Rough figures, taken from calculations and perturbed at random.

Our approximate HSE06 estimate of the metastable double acceptor level (-/2-) below E_c for the vacancy-Be pair (V(Sb)–Be(Ga)) in cubic gallium antimonide (remark: the host may rearrange around Be_Ga–v_Sb(-2)) is 0.97 eV.
The approximate r²SCAN result for the upper-bound estimate of the three-dimensional migration energy barrier of V(Ga)-mediated Ca(Ga) diffusion in wurtzite gallium nitride (No. 186, -4 charge state) (remark: The guest and the vacancy have formal charges of one sign, so they may repel, and be kept together only by the definition) is about 2.5 eV.
We report the approximate PBE0 donor level (+/0) above E_v for the Sb-N pair (Sb(Sn)–N(O)) in rutile tin dioxide as about 2.49 eV.
In the approximate r²SCAN with HSE06 band edges description of HfGa2/BeTe(110) (remark: this method failed its lab check), the Schottky barrier height for electrons is 2.1 eV.
If approximate HSE06 is used for C(i) diffusion in α-quartz germanium dioxide (No. 152, +4 charge state) (remark: r2SCAN's barrier changed by +0.40 eV from the smaller supercell to the larger, so it may not be converged in the cell's size; In r2SCAN a form with the displaced host atom further from the guest, or the host further rearranged, lies up to 0.3 eV below the lowest compact form), the resulting three-dimensional migration energy is 1.66 eV.
The conduction band offset of the film with respect to the substrate that approximate r²SCAN+rVV10 with HSE06 band edges assigns to the trigonal Si3N4(10-10)/trigonal SrMg2Bi2(10-11) interface is 2.71 eV.
